Surrogate-model predictions

[ML-r2SCAN] Ge, Sb_Ge–V_Ge pair carrying total charge +1, diamond-cubic: diffusion barrier = 0.98 eV
[ML-estimated r2SCAN] β-Ga2O3, W interstitial in the +4 charge state: diffusion barrier = 1.49 eV
[ML-predicted HSE06] diamond cubic Si (Fd-3m), extra Co atom between lattice sites and one O atom in an interstitial position on neighbouring sites (remark: shallow levels aren't counted): (+1/0) level measured from the valence band maximum = 1.11 eV
[ML-estimated HSE06] α-Al2O3, Au interstitial in charge state +3: migration barrier = 2.74 eV
[ML-HSE06] cubic Y2O3, Ga occupying one O site and one Ca atom in place of a host Y atom side by side: charge-conserving binding energy for Ca_Y(-1) + Ga_O(+1) → Ca_Y–Ga_O(0) = 0.83 eV
[ML-estimated HSE06] wurtzite AlN (P63mc), Te on N's site next to Zn on Al's site (remark: shallow levels aren't counted): +2/+1 charge-state transition energy above the VBM = 1.01 eV
[surrogate HSE06] α-quartz SiO2, Si monovacancy as a nearest neighbour of an extra K atom between lattice sites (remark: shallow levels aren't counted): -1/-2 ionization level above the VBM = 4.85 eV
[ML-estimated HSE06] zircon-type HfSiO4, Ge on Si's site next to Sr on Hf's site: energy released by the reaction Ge_Si(+1) + Sr_Hf(+1) → Ge_Si–Sr_Hf(+2) = -0.12 eV
[ML-HSE06] diamond, nearest-neighbor pair of a Te atom occupying a C site and substitutional Ga on the C sublattice: binding energy evaluated at the conduction band's bottom = -0.05 eV
[ML-HSE06] bixbyite In2O3, chlorine replacing an oxygen atom paired with substitutional tellurium on the oxygen sublattice: binding energy (Fermi level at mid-gap) = 0.18 eV
[estimated HSE06] HfZrO4 (Pc), As at a Hf site next to La substituting for Zr, an ordered alloy (remark: shallow levels aren't counted): -2/-4 level, VBM-referenced = 4.91 eV
[ML-HSE06] 4H-SiC, 1NN complex of the C monovacancy with the Sc-on-C substitution (remark: shallow levels aren't counted): energy of the 0/-1 transition above the valence band top = 2.04 eV